# Approximate values from a learned model for known or invented materials

amorphous Sn$_{4}$Se$_{96}$
functional: ML-r2SCAN with HSE06's shift
remark: a learned potential made the glass; this method failed a lab check
estimated optical band gap (Tauc): 1.41 eV

RuPd$_{8}$ [I4/mmm], (1 0 0) surface
functional: ML-DFT (r2SCAN)
work function: 4.72 eV

Cs6CaGe3Pb2Br18 [Cc]
functional: ML-r2SCAN+rVV10
effective mass of a hole (m*$_{h}$): 0.41 m₀

amorphous La$_{0.35}$Ta$_{0.33}$Si$_{0.32}$O$_{0.995}$N$_{0.663}$
functional: ML-DFT (r2SCAN)
remark: a learned potential made the glass
energy of formation (E$_{form}$): -2.43 eV per atom